{"compound": "film of fcc Cu(111) on cubic ScPtSb(110)", "method": "ML-r2SCAN+rVV10 with HSE06 band edges", "remark": "this method failed a lab check", "electron barrier [eV]": 0.79}
{"compound": "film of hexagonal Zr5Ge3(10-10) on rhombohedral CaCN2(01-12)", "method": "ML-r2SCAN+rVV10 with HSE06 band edges", "remark": "this method failed a lab check", "electron barrier [eV]": 1.48}
{"compound": "film of monoclinic CuAl(11-2) on cubic LiCl(100)", "method": "ML-r2SCAN+rVV10 with HSE06 band edges", "remark": "this method failed a lab check", "electron barrier [eV]": 3.53}
{"compound": "film of L21 Co2FeAl(100) on cubic InP(100)", "method": "ML-r2SCAN+rVV10 with HSE06 band edges", "remark": "this method failed a lab check", "electron barrier [eV]": 0.56}
{"compound": "film of cubic YB6(111) on rhombohedral Ba2PCl(10-14)", "method": "ML-r2SCAN+rVV10 with HSE06 band edges", "remark": "this method failed a lab check", "electron barrier [eV]": 0.54}
{"compound": "film of orthorhombic Ru2Si(001) on double perovskite Ca3WO6(001)", "method": "ML-r2SCAN+rVV10 with HSE06 band edges", "remark": "this method failed a lab check", "electron barrier [eV]": 0.88}
{"compound": "C2/m NbSb2(20-1) on I-42m Cu2CdSiTe4(001)", "method": "ML-r2SCAN+rVV10 with HSE06 band edges", "remark": "this method failed a lab check", "electron barrier [eV]": 0.76}
{"compound": "Pm-3m PrMg(100) on 4H SiC(11-20)", "method": "ML-r2SCAN+rVV10 with HSE06 band edges", "remark": "this method failed a lab check; 4f levels left out", "electron barrier [eV]": 1.92}
{"compound": "film of cubic RhSi(100) on Ca2HfO4(001) [I4/mmm]", "method": "ML-r2SCAN+rVV10 with HSE06 band edges", "remark": "this method failed a lab check", "electron barrier [eV]": 1.96}
{"compound": "film of hexagonal MoN(10-10) on rhombohedral CaGa2As2(10-14)", "method": "ML-r2SCAN+rVV10 with HSE06 band edges", "remark": "this method failed a lab check", "electron barrier [eV]": 0.78}
{"compound": "film of TiSi2(111) [Fddd] on monoclinic CaTiSiO5(100)", "method": "ML-r2SCAN+rVV10 with HSE06 band edges", "remark": "this method failed a lab check", "electron barrier [eV]": 0.44}
{"compound": "film of hexagonal NiAs(10-10) on hexagonal AlN(10-10)", "method": "ML-r2SCAN+rVV10 with HSE06 band edges", "remark": "this method failed a lab check", "electron barrier [eV]": 2.85}
{"compound": "film of fcc Pd(100) on hexagonal GaN(11-20)", "method": "ML-r2SCAN+rVV10 with HSE06 band edges", "remark": "this method failed a lab check", "electron barrier [eV]": 1.51}
{"compound": "film of L10 MnPt(110) on tetragonal CuBSe2(101)", "method": "ML-r2SCAN+rVV10 with HSE06 band edges", "remark": "this method failed a lab check", "electron barrier [eV]": 1.73}
{"compound": "film of fcc Pt(111) on post-perovskite CaPtO3(110)", "method": "ML-r2SCAN+rVV10 with HSE06 band edges", "remark": "this method failed a lab check", "electron barrier [eV]": 2.17}
{"compound": "film of cubic FeCo(110) on cubic GaSb(110)", "method": "ML-r2SCAN+rVV10 with HSE06 band edges", "remark": "this method failed a lab check", "electron barrier [eV]": 0.27}
{"compound": "Cmcm ZrSi2(010) on I4/mmm Ba2ZrO4(001)", "method": "ML-r2SCAN+rVV10 with HSE06 band edges", "remark": "this method failed a lab check", "electron barrier [eV]": 0.59}
{"compound": "film of hexagonal Nb2AlC(0001) on rhombohedral RbHoSe2(10-14)", "method": "ML-r2SCAN+rVV10 with HSE06 band edges", "remark": "this method failed a lab check; 4f levels left out", "electron barrier [eV]": 0.29}
{"compound": "Fm-3m HfN(100) on R-3c Ga2O3(10-11)", "method": "ML-r2SCAN+rVV10 with HSE06 band edges", "remark": "this method failed a lab check", "electron barrier [eV]": 0.21}
{"compound": "film of monoclinic Ni3Sn4(001) on β-CdUO4(010)", "method": "ML-r2SCAN+rVV10 with HSE06 band edges", "remark": "this method failed a lab check", "electron barrier [eV]": 0.75}
{"compound": "film of orthorhombic Ir2Si(010) on orthorhombic GeAsSe(001)", "method": "ML-r2SCAN+rVV10 with HSE06 band edges", "remark": "this method failed a lab check", "electron barrier [eV]": 1.11}
{"compound": "film of fcc Ag(110) on orthorhombic MgTi2O5(001)", "method": "ML-r2SCAN+rVV10 with HSE06 band edges", "remark": "this method failed a lab check", "electron barrier [eV]": 1.05}
{"compound": "film of bcc Ta(100) on scheelite-type SrZnF4(001)", "method": "ML-r2SCAN+rVV10 with HSE06 band edges", "remark": "this method failed a lab check", "electron barrier [eV]": 1.26}
{"compound": "Fm-3m Al(110) on I4/mcm Ba3SiO5(001)", "method": "ML-r2SCAN+rVV10 with HSE06 band edges", "remark": "this method failed a lab check", "electron barrier [eV]": 2.32}